Neural-network predictions for known or invented materials.

Calculations on tetragonal Pt4Cu3Ge (No. 139) with ML-DFT (r2SCAN) yield an ε_2 at 633 nm of 18.6.

Calculations on SrPd6Sn4 (P-6m2) with ML-DFT (r2SCAN) yield an ε_2 at 633 nm of 14.6.

Calculations on orthorhombic Sc10U3Tc3C10 (No. 18) with ML-DFT (r2SCAN) yield an ε_2 at 633 nm of 16.1.

With ML-DFT (r2SCAN), we obtain for tetragonal HfZrGa6 (No. 123) an ε_2 at 633 nm of 17.7.

Calculations on tetragonal SmLaGe (No. 139) with ML-DFT (r2SCAN) yield an ε_2 at 633 nm of 19.6.

With ML-DFT (r2SCAN), we obtain for La3Pd (Pm-3m) an ε_2 at 633 nm of 20.0.

Calculations on orthorhombic Sc6Rh5Al (No. 71) with ML-DFT (r2SCAN) yield an ε_2 at 633 nm of 8.5.

With ML-DFT (r2SCAN), we obtain for hexagonal Sm (samarium) (No. 194) an ε_2 at 633 nm of 21.5.

Calculations on TaRuPdAl (Pmmm) with ML-DFT (r2SCAN) yield an ε_2 at 633 nm of 21.3.

Calculations on tetragonal Y2ScCu3Zn4 (No. 115) with ML-DFT (r2SCAN) yield an ε_2 at 633 nm of 11.4.

With ML-DFT (r2SCAN), we obtain for Sc6Ta5Al (Cmmm) an ε_2 at 633 nm of 17.5.

Calculations on MgHfPt4In2 (P-6m2) with ML-DFT (r2SCAN) yield an ε_2 at 633 nm of 13.7.

With ML-DFT (r2SCAN), we obtain for tetragonal Mg5PtZn2 (No. 139) an ε_2 at 633 nm of 16.9.

With ML-DFT (r2SCAN), we obtain for tetragonal Ti2Ta2Cu (No. 139) an ε_2 at 633 nm of 21.7.

With ML-DFT (r2SCAN), we obtain for Sr2TaO4 (I4/mmm) an ε_2 at 633 nm of 0.5.

With ML-DFT (r2SCAN), we obtain for orthorhombic ScYb3Ir2 (No. 26) an ε_2 at 633 nm of 19.9.

Calculations on HfAl3 (Cmcm) with ML-DFT (r2SCAN) yield an ε_2 at 633 nm of 28.5.

With ML-DFT (r2SCAN), we obtain for rhombohedral BaRe7B6Ir13 (No. 166) an ε_2 at 633 nm of 28.7.

With ML-DFT (r2SCAN), we obtain for tetragonal Ba4Ca3MgZn7Sn (No. 129) an ε_2 at 633 nm of 13.2.

With ML-DFT (r2SCAN), we obtain for orthorhombic TaNi2Sb2 (No. 62) an ε_2 at 633 nm of 19.5.

Calculations on V6AgIr4Pd (Pm) with ML-DFT (r2SCAN) yield an ε_2 at 633 nm of 36.0.

Calculations on rhombohedral Sr2CaAg2Al7 (No. 166) with ML-DFT (r2SCAN) yield an ε_2 at 633 nm of 19.6.

With ML-DFT (r2SCAN), we obtain for tetragonal La6V2Fe2Pt18Au3 (No. 127) an ε_2 at 633 nm of 25.6.

With ML-DFT (r2SCAN), we obtain for orthorhombic NbAuInGa (No. 47) an ε_2 at 633 nm of 17.8.